Surrogate-model predictions

According to ML-estimated r2SCAN meta-GGA, K migration by the vacancy mechanism in Cu (Fm-3m) (fcc, on Cu's site, paired with a vacancy of Cu) has a migration barrier of 1.41 eV.

At the ML-estimated r2SCAN meta-GGA level, migration of the Ti<sub>Zn</sub>–V<sub>Zn</sub> pair in zinc-blende ZnSe (triply negative) shows a migration barrier of 1.53 eV.

At the ML-r2SCAN meta-GGA level, Br migration by the vacancy mechanism in GaAs (F-43m) (zinc-blende, on As's site, paired with a vacancy of As, charge +3) shows a migration barrier of 2.39 eV.

At the surrogate r2SCAN meta-GGA level, Al migration by the interstitial mechanism in SiGe (F-43m) (ordered zinc-blende, charge -1) shows a migration barrier of 1.12 eV.

At the ML-HSE06 hybrid DFT level, As migration by the interstitial mechanism in CaF2 (Fm-3m) (fluorite-type, charge +5) shows a migration barrier of 2.64 eV.

At the ML-HSE06 hybrid DFT level, W migration by the interstitial mechanism in Ga2O3 (C2/m) (β-phase, charge +4) shows a migration barrier of 1.56 eV.

According to estimated r2SCAN meta-GGA, migration of the Sn<sub>Zn</sub>–V<sub>Zn</sub> pair in zinc-blende ZnTe (net charge 0) has a migration barrier of 1.54 eV.

At the ML-HSE06 hybrid DFT level, Ru migration by the interstitial mechanism in ZrO2 (P42/nmc) (tetragonal, charge +4) shows a migration barrier of 2.72 eV.

At the ML-predicted r2SCAN meta-GGA level, Co diffusing interstitially in ordered zinc-blende In<sub>0.5</sub>Ga<sub>0.5</sub>As (triply positive) shows a migration barrier of 0.74 eV.

According to ML-predicted r2SCAN meta-GGA, migration of the As<sub>Hf</sub>–V<sub>Hf</sub> pair in monoclinic HfO<sub>2</sub> (triply negative) has a migration barrier of 3.52 eV.

According to surrogate HSE06 hybrid DFT, Mn diffusing interstitially in zircon-type HfSiO<sub>4</sub> (singly positive) has a migration barrier of 0.61 eV.

At the surrogate r2SCAN meta-GGA level, Re diffusing interstitially in α-quartz SiO<sub>2</sub> (singly positive) shows a migration barrier of 1.41 eV.

According to ML-r2SCAN meta-GGA, Ti diffusing interstitially in wurtzite GaN (net charge 0) has a migration barrier of 1.79 eV.

At the surrogate HSE06 hybrid DFT level, N diffusing interstitially in orthorhombic YF<sub>3</sub> (triply positive) shows a migration barrier of 0.96 eV.

According to ML-r2SCAN meta-GGA, Co migration by the interstitial mechanism in La2O3 (P-3m1) (hexagonal, charge +2) has a migration barrier of 1.06 eV.

At the ML-estimated r2SCAN meta-GGA level, Ga diffusing interstitially in rutile SnO<sub>2</sub> (singly positive) shows a migration barrier of 0.55 eV.

At the surrogate r2SCAN meta-GGA level, Mo migration by the interstitial mechanism in SnO (P4/nmm) (tetragonal, charge +1) shows a migration barrier of 1 eV.

According to ML-r2SCAN meta-GGA, Au migration by the interstitial mechanism in TiO2 (I41/amd) (anatase, charge +2) has a migration barrier of 1.33 eV.

According to estimated r2SCAN meta-GGA, Au diffusing interstitially in rhombohedral LiTaO<sub>3</sub> (singly negative) has a migration barrier of 1.14 eV.

At the estimated HSE06 hybrid DFT level, F diffusing interstitially in tetragonal SrTiO<sub>3</sub> (singly negative) shows a migration barrier of 0.94 eV.

According to ML-HSE06 hybrid DFT, Co migration by the interstitial mechanism in ZnO (P63mc) (wurtzite, charge 0) has a migration barrier of 0.54 eV.

According to ML-estimated HSE06 hybrid DFT, Bi migration by the interstitial mechanism in Y2O3 (Ia-3) (bixbyite, charge +1) has a migration barrier of 1.21 eV.

At the ML-r2SCAN meta-GGA level, As diffusing interstitially in garnet Y<sub>3</sub>Al<sub>5</sub>O<sub>12</sub> (triply positive) shows a migration barrier of 1.25 eV.

At the ML-r2SCAN meta-GGA level, Cr diffusing interstitially in wurtzite BeO (net charge 0) shows a migration barrier of 1.23 eV.